Learned estimates of DFT results for known or invented materials (not simulated directly).

With ML-r2SCAN meta-GGA, we obtain for crystalline Zr$_3$WC$_4$ on a-ZrO$_2$ (remark: a learned potential made the glass; this method failed a lab check) an effective work function (EWF) of 3.96 eV.
Calculations on TaSi on a-HfSiO$_4$ with ML-r2SCAN meta-GGA (remark: a learned potential made the glass; this method failed a lab check) yield an effective work function (EWF) of 4.34 eV.
With ML-r2SCAN meta-GGA, we obtain for largely disordered AlCa on a-ZrO$_2$ (remark: a learned potential made the glass; this method failed a lab check) an effective work function (EWF) of 3.51 eV.
Calculations on HfCu on a-SiO$_2$ with ML-r2SCAN meta-GGA (remark: a learned potential made the glass; this method failed a lab check) yield an effective work function (EWF) of 3.88 eV.
Calculations on crystalline TiTaN2 on amorphous HfO2 with 2 O/nm² between them with ML-r2SCAN meta-GGA (remark: a learned potential made the glass; this method failed a lab check) yield an effective work function (EWF) of 4.17 eV.
With ML-r2SCAN meta-GGA, we obtain for Au$_3$Pt on a-ZrO$_2$ (remark: a learned potential made the glass; this method failed a lab check) an effective work function (EWF) of 4.97 eV.
Calculations on crystalline MoZrC2 on amorphous SiO2 with ML-r2SCAN meta-GGA (remark: a learned potential made the glass; this method failed a lab check) yield an effective work function (EWF) of 3.94 eV.
Calculations on Al$_3$Zr on a-Al$_2$O$_3$, with 7 interfacial O atoms per nm² with ML-r2SCAN meta-GGA (remark: a learned potential made the glass; this method failed a lab check) yield an effective work function (EWF) of 3.59 eV.
Calculations on Ag$_3$Ni on a-Al$_2$O$_3$ with ML-r2SCAN meta-GGA (remark: a learned potential made the glass; this method failed a lab check) yield an effective work function (EWF) of 4.15 eV.
Calculations on crystalline HfAlC$_2$ on a-HfO$_2$ with ML-r2SCAN meta-GGA (remark: a learned potential made the glass; this method failed a lab check) yield an effective work function (EWF) of 3.63 eV.
Calculations on Mo$_3$Sb on a-ZrO$_2$ with ML-r2SCAN meta-GGA (remark: a learned potential made the glass; this method failed a lab check) yield an effective work function (EWF) of 4.21 eV.
Calculations on crystalline W$_3$Ir on a-ZrO$_2$ with ML-r2SCAN meta-GGA (remark: a learned potential made the glass; this method failed a lab check) yield an effective work function (EWF) of 4.17 eV.